Estimates, from a fitted model

For each compound: ML-estimated bandgap [eV]; ML-estimated Debye temperature Θ_D [kelvin]; ML-estimated hardness [gigapascals]; ML-estimated atomic volume [Å³]; ML-estimated bulk modulus B [GPa]
Co4O3 1.75, 417, 6.0, 10.26, 172
SiO1.25Se0.75 4.71, 296, 5.3, 19.89, 23.7
NaNdIn4Se8 1.70, 192, 2.2, 26.3, 41.7
Zn1.9SiNi0.1H2O5 5.16, 406, 4.4, 11.40, 76
K0.85Rb0.15CaCO3F 6.79, 407, 2.7, 14.77, 54
Ir6Si32S21 (P31m) 1.74, 449, 8, 17.65, 106
InPS 1.47, 264, 2.8, 20.9, 52
CuAl0.26Ga0.74Te2 1.44, 227, 2.6, 27.0, 52
I4MoO (P-1) 0.95, 121, 1.3, 32.8, 14.8
CsK5Te3 2.66, 137, 0.38, 46.4, 13.5
GaAgI4 3.08, 112, 1.0, 38.5, 13.2
NaErW2O8 4.37, 327, 4.6, 12.38, 117
K7Zn2In3S10 3.19, 226, 1.4, 27.0, 25.9
Dy0.92Er0.08In3S6 1.22, 269, 2.6, 21.9, 72
Al0.4In0.6CuSe2 1.50, 239, 2.6, 23.1, 62
CaVNO2 (Pnma) 1.84, 489, 6.7, 12.87, 87
Cs3Bi1.6Sb0.4Cl9 2.95, 144, 0.69, 33.4, 14.0
Ba3K3GaP4 1.24, 214, 2.5, 31.5, 29.6
Cs2CrAgS4 (Fddd) 1.48, 160, 1.4, 30.6, 19.6
Eu2ZnGa2Te6 1.26, 171, 1.9, 31.5, 31.9
Sc1.98Ca0.02Se3 1.53, 296, 3.5, 23.9, 57
Rb3In2I9 2.41, 103, 0.62, 44.3, 10.8
Ba0.7Mg0.3TeO4 3.37, 341, 4.6, 14.55, 73
Cs2BaTa2O7 3.74, 304, 5.6, 16.65, 77
Dy4Ge2O7S3 (I4_1/amd) 3.27, 374, 6.3, 15.07, 118
KAgGeSe3 1.90, 167, 1.2, 27.7, 21.8
Eu2S3 1.69, 264, 2.9, 22.3, 81
La3AlS6 2.84, 289, 3.5, 24.0, 69
Fe2InO4 1.05, 449, 7.4, 11.73, 161
Li4Sm3OsO11 1.47, 417, 6.7, 11.46, 106
TmNiGaO4 3.54, 466, 9, 11.20, 169
CsSmMnSe4 1.00, 158, 1.7, 30.2, 25.4